compound; space group; system; theory; remark; result
BaAgSb(0001) contacted by indium(101); -; -; ML-r2SCAN+rVV10 with HSE06 band edges; this method failed a lab check; electron barrier 0.66 eV
GdC6N9; Cmcm; at 300 K; ML-r2SCAN; -; isotopically pure lattice thermal conductivity 1.63 W/(m K)